C$_{12}$H$_{17}$N$_3$O$_3$ in P6$_3$/m (at a temperature of 300 K) was studied in ML-DFT (r2SCAN), where its lattice thermal conductivity (k$_L$) equals 1.65 W m⁻¹ K⁻¹. I4/mmm Ba2ZrS4(001) on F-43m AlP(100), fit 2 was studied in ML-r2SCAN+rVV10 with HSE06 band edges, where its electron barrier from AlP into Ba$_2$ZrS$_4$ equals -1.87 eV.